Compound & Method & Remark & Hole Schottky barrier [eV] \\
\hline
film of Mo3Ge on AlGaN2 (0001) & ML-r²SCAN with HSE06 band edges & this method failed a lab check & 2.60 \\
AuSb2 on AlGaAs2(001) & ML-r²SCAN with HSE06 band edges & this method failed a lab check & 0.69 \\
film of Ta2Co on SiGe (001) & ML-r²SCAN with HSE06 band edges & this method failed a lab check & 0.36 \\
film of Ti3Ga on Ga2AsSb (001) & ML-r²SCAN with HSE06 band edges & this method failed a lab check & 0.32 \\
film of Zr3Si2 on c-BN (110) & ML-r²SCAN with HSE06 band edges & this method failed a lab check & 2.86 \\
film of Ti5Sn3 on AlGaN2 (10-10) & ML-r²SCAN with HSE06 band edges & this method failed a lab check & 2.71 \\
film of RhIn on O-terminated diamond (001) & ML-r²SCAN with HSE06 band edges & this method failed a lab check & 1.98 \\
film of NbRh on InAlAs2 (001) & ML-r²SCAN with HSE06 band edges & this method failed a lab check & 0.77 \\
film of Mo2C on H-terminated diamond (001) & ML-r²SCAN with HSE06 band edges & this method failed a lab check & 0.48 \\
HfGa2 on 6H-SiC(000-1) & ML-r²SCAN with HSE06 band edges & this method failed a lab check & 1.58 \\
film of CaPb3 on AlN (0001) & ML-r²SCAN with HSE06 band edges & this method failed a lab check & 3.38 \\
film of Pd2Ga on F-terminated diamond (110) & ML-r²SCAN with HSE06 band edges & this method failed a lab check & 4.49 \\